Estimated by a model fitted to DFT

surrogate r²SCAN run on tetragonal ZrO2 (space group P42/nmc, #137), ruthenium interstitial migration, q = +2 finished: migration barrier = 2.78 eV
ML-HSE run on beta-Si3N4 (space group P63/m, #176), tellurium-oxygen pair (Te_N–O_N) finished: association energy (positive = bound) for (O_N-Te_N)^{+2} from O_N^{+1} + Te_N^{+1} = -0.29 eV
estimated HSE run on HfO2 (space group Pca21, #29), hydrogen-carbon pair (H_i–C_Hf) (remark: shallow levels aren't counted) finished: (+3/+2) level's depth below the conduction band minimum = 5.48 eV
ML-predicted HSE run on 3C-SiC (space group F-43m), vacancy of C next to interstitial Na (remark: shallow levels aren't counted) finished: (+1/0) level relative to the valence band maximum = 1.91 eV
ML-predicted HSE run on sapphire (Al2O3), scandium-nitrogen pair (Sc_Al–N_O) (remark: shallow levels aren't counted) finished: (+1/0) level relative to the valence band maximum = 1.56 eV
surrogate HSE run on diamond cubic Si, complex of a vanadium interstitial defect and a nickel interstitial defect (remark: shallow levels aren't counted) finished: (+2/+1) level relative to the valence band maximum = 0.29 eV
ML-HSE run on beta-Ga2O3 (space group C2/m), Al on Ga's site next to N on O's site finished: association energy (positive = bound) for (Al_Ga-N_O)^{+5} from Al_Ga^{0} + N_O^{+4} + h⁺ = -0.53 eV
surrogate HSE run on α-quartz SiO2 (space group P3221, #154), sodium-arsenic pair (Na_Si–As_O) (remark: shallow levels aren't counted) finished: (+3/+2) level relative to the valence band maximum = 1.51 eV
ML-estimated HSE run on wurtzite ZnO (space group P63mc, #186), manganese-fluorine pair (Mn_i–F_O) (remark: shallow levels aren't counted) finished: (+4/+3) level relative to the valence band maximum = 0.14 eV
ML-estimated HSE run on ordered Hf0.5Zr0.5O2 (space group Pc, #7), zinc-strontium pair (Zn_Hf–Sr_Zr), ordered alloy (remark: shallow levels aren't counted) finished: (+1/0) level relative to the valence band maximum = 0.6 eV
ML-estimated HSE run on anatase TiO2, zirconium-aluminum pair (Zr_Ti–Al_Ti) (remark: shallow levels aren't counted) finished: (+1/0) level's depth below the conduction band minimum = 2.95 eV